- non-crystalline In₀.₆₅Ca₀.₃₅O₁.₃₂₅: ML-DFT-r2SCAN (remark: a learned potential made the glass) total dielectric constant (electronic + ionic) 15
- non-crystalline Zn₀.₉₄In₀.₀₆O₁.₀₃: ML-DFT-r2SCAN (remark: a learned potential made the glass) total dielectric constant (electronic + ionic) 12
- amorphous Ta36Cu23Ni23Lu18 oxide: ML-DFT-r2SCAN (remark: a learned potential made the glass) total dielectric constant (electronic + ionic) 17
- non-crystalline Al₀.₇₅Si₀.₂₅O₁.₆₂₅: ML-DFT-r2SCAN (remark: a learned potential made the glass) total dielectric constant (electronic + ionic) 7.3
- non-crystalline Al₀.₅₆Ta₀.₂₁Zr₀.₁₃W₀.₁O₁.₉₂₅: ML-DFT-r2SCAN (remark: a learned potential made the glass) total dielectric constant (electronic + ionic) 12
- amorphous Ta59Ba30Nb11 oxide: ML-DFT-r2SCAN (remark: a learned potential made the glass) total dielectric constant (electronic + ionic) 16
- non-crystalline Hf₀.₇₃Nb₀.₂₇O₂.₁₃₅: ML-DFT-r2SCAN (remark: a learned potential made the glass) total dielectric constant (electronic + ionic) 20
- non-crystalline Ti₀.₅₄Ta₀.₂₈Zr₀.₁₈O₂.₁₄: ML-DFT-r2SCAN (remark: a learned potential made the glass) total dielectric constant (electronic + ionic) 25
- amorphous Ta82Fe18 oxide: ML-DFT-r2SCAN (remark: a learned potential made the glass) total dielectric constant (electronic + ionic) 19
- non-crystalline Ge₀.₄₄Sb₀.₂₅Se₀.₂₁S₀.₁: ML-DFT-r2SCAN (remark: a learned potential made the glass) total dielectric constant (electronic + ionic) 26
- a-Zr₀.₆₂Cr₀.₃₈ (density 2.342 g/cm³): ML-DFT-r2SCAN (remark: a learned potential made the glass) total dielectric constant (electronic + ionic) 17
- non-crystalline Ta₀.₆₉Si₀.₂₁Zr₀.₁O₂.₃₄₅: ML-DFT-r2SCAN (remark: a learned potential made the glass) total dielectric constant (electronic + ionic) 14
- amorphous Ga16Si10Ge8S66: ML-DFT-r2SCAN (remark: a learned potential made the glass) total dielectric constant (electronic + ionic) 7.2
- non-crystalline In₀.₅₃Mg₀.₂₇Sn₀.₂O₁.₄₆₅: ML-DFT-r2SCAN (remark: a learned potential made the glass) total dielectric constant (electronic + ionic) 15
- amorphous Zr64La16Al12Si8 oxynitride with 18% N: ML-DFT-r2SCAN (remark: a learned potential made the glass) total dielectric constant (electronic + ionic) 22
- non-crystalline Ge₀.₅₂Te₀.₄Se₀.₀₈: ML-DFT-r2SCAN (remark: a learned potential made the glass) total dielectric constant (electronic + ionic) 30
- amorphous In43Zn33Sb24 oxide: ML-DFT-r2SCAN (remark: a learned potential made the glass) total dielectric constant (electronic + ionic) 15
- non-crystalline B₀.₄₃N₀.₃₂Si₀.₂₅ (density 2.455 g/cm³): ML-DFT-r2SCAN (remark: a learned potential made the glass) total dielectric constant (electronic + ionic) 13
- non-crystalline Ti₀.₆₄La₀.₃Si₀.₀₆O₁.₈₅: ML-DFT-r2SCAN (remark: a learned potential made the glass) total dielectric constant (electronic + ionic) 25
- non-crystalline Ge₀.₇₄Hf₀.₂Mg₀.₀₆O₁.₉₄: ML-DFT-r2SCAN (remark: a learned potential made the glass) total dielectric constant (electronic + ionic) 9
- amorphous La54Si37Ti9 oxide: ML-DFT-r2SCAN (remark: a learned potential made the glass) total dielectric constant (electronic + ionic) 17
- non-crystalline La₀.₅₅Ba₀.₁₇Lu₀.₁₄Zr₀.₁₄O₁.₄₈₅: ML-DFT-r2SCAN (remark: a learned potential made the glass) total dielectric constant (electronic + ionic) 22
- non-crystalline HfAlPOxNy (Hf:Al:P = 78:14:8, O:N = 70:30): ML-DFT-r2SCAN (remark: a learned potential made the glass) total dielectric constant (electronic + ionic) 19
- amorphous Al81Sr19 oxynitride with 50% N: ML-DFT-r2SCAN (remark: a learned potential made the glass) total dielectric constant (electronic + ionic) 11